Machine-learning estimates, not calculations

Calculations on Fd-3m LaPt2(110) on P21/m ZrSe3(001) with estimated r²SCAN+rVV10 (remark: this method failed a lab check: work of separation) yield a work of separation per unit area of 1.6 J m⁻².

With estimated r²SCAN+rVV10, we obtain for tetragonal Mo2N(001)/cubic Cu3Au(100) a work of separation per unit area of 3.1 J m⁻².

Calculations on Ia-3 In2O3(100) on P-421m BaS3(001) with estimated r²SCAN+rVV10 yield a work of separation per unit area of 1.1 J m⁻².

With estimated r²SCAN+rVV10, we obtain for orthorhombic CuSbS2(001)/orthorhombic FeSe2(101) a work of separation per unit area of 0.4 J m⁻².

With estimated r²SCAN+rVV10, we obtain for C11b TaNi2(110)/tetragonal MnAl(001) a work of separation per unit area of 4.2 J m⁻².

Calculations on body-centered cubic V(110)/cubic CsPbF3(110) with estimated r²SCAN+rVV10 (remark: this method failed a lab check: work of separation) yield a work of separation per unit area of 1.2 J m⁻².

Calculations on hexagonal SrAgP(10-14)/cubic PbSe(100) with estimated r²SCAN+rVV10 yield a work of separation per unit area of 1 J m⁻².

Calculations on the interface between CuAu(101) and C40-structured VSi2(11−21) with estimated r²SCAN+rVV10 (remark: this method has passed no lab check, and failed one on pairs that react) yield an interface separation energy of 2.6 J m⁻².

Calculations on chalcopyrite MgGeP2(100)/orthorhombic SrCO3(001) with estimated r²SCAN+rVV10 yield a work of separation per unit area of 0.2 J m⁻².

With estimated r²SCAN+rVV10, we obtain for hexagonal AlB2(0001)/cubic LiCl(100) (remark: this method failed a lab check: work of separation) a work of separation per unit area of 0.2 J m⁻².

With estimated r²SCAN+rVV10, we obtain for Pm-3n Nb3Te(111) on Im-3m Ta(111) a work of separation per unit area of 4.4 J m⁻².

Calculations on D03 LaMg3(110)/cubic RbH(110) with estimated r²SCAN+rVV10 (remark: this method failed a lab check: work of separation) yield a work of separation per unit area of 0.7 J m⁻².

Calculations on Pm-3m ScPt3(110) on I4/m Ti5Te4(110) with estimated r²SCAN+rVV10 yield a work of separation per unit area of 2.4 J m⁻².

Calculations on Pm-3m FeCo(110) on I-42d CuInSe2(101) with estimated r²SCAN+rVV10 (remark: this method failed a lab check: work of separation) yield a work of separation per unit area of 2 J m⁻².

With estimated r²SCAN+rVV10, we obtain for MAX-phase Zr2InN(0001)/rutile-type IrO2(101) a work of separation per unit area of 6.3 J m⁻².

With estimated r²SCAN+rVV10, we obtain for cubic AlSb(111)B/orthorhombic BaI2(001) a work of separation per unit area of 0.4 J m⁻².